Estimates from a network trained on simulations for possibly hypothetical materials (not calculations).

BaMg2Sb2(0001) on top of MoO3(100) by ML-r2SCAN+rVV10 with HSE06 band edges -> valence offset (film less substrate) 3.00 eV
P63mc CdBr2(0001) [4H polytype] on Fm-3m ZrO2(111), fit 2 by ML-r2SCAN+rVV10 with HSE06 band edges -> valence offset (film less substrate) -0.09 eV